amorphous Zn53In32As15 oxide; ML-r2SCAN (remark: a learned potential made the glass); static dielectric constant ε0: 14
amorphous Zn73In21Mg6 oxide; ML-r2SCAN (remark: a learned potential made the glass); static dielectric constant ε0: 13
a-Sn-Al-Zn-O (cation ratio Sn:Al:Zn = 71:18:11); ML-r2SCAN (remark: a learned potential made the glass); static dielectric constant ε0: 14
amorphous In64Al26Mo10 oxide; ML-r2SCAN (remark: a learned potential made the glass); static dielectric constant ε0: 15